Estimates, from a fitted model

ML-estimated band gap [eV]
Al2BaGa6Se9Te4 = 2.2
Sb2Se4Yb = 0.63
AgAsO2S10 = 2.1
CeO6RbSe2 = 3.2
MgBa0.06Mo0.94N2 = 1.6
Cs3Gd7S12 = 2.9
Ge2RbSe4 = 1.9
B3H4O7Rb = 6.7
Sr3Br0.644N0.276O0.06Sb = 1.2
Pr2ZnS4 = 2.5
Rb0.08Na1.92PtN2 = 1.1
TlCd0.6Mn0.4Br3 = 3.0
Ge0.03Sn0.97Se = 0.9
EuSc0.2Pr0.8CuS3 = 1.7
GeHgK2Se4 = 2.3
Cu2SiSe2.4S0.6 = 1.9
Na1.55K0.3Zn0.66Cd0.44SnS4.1 = 2.6
Zn2.16Cd0.84P2 = 1.1
LaCuS0.75O2.25 = 2.0
Cs4Se14Ti3 = 1.4
La0.42Ba0.58TiO3 [Pm-3m] = 3.3
Ag2CsSb = 1.0
B2CaO6Sr2 = 6.6
Lu0.9Tb0.1VO4 = 3.7
Al1.52Sc0.48O3 = 6.7
AlRbSb2Se6 = 1.7
Cr3H3La2O9 = 2.8
Cl6Cs2LiNd = 7.1
InLa3Se8Sn2 = 1.1
Ga5.9Au0.1Te10Pb [P3_121] = 1.0
Ba2.4Sr0.6GaN3 = 1.4
YOF0.8H0.2 = 6.3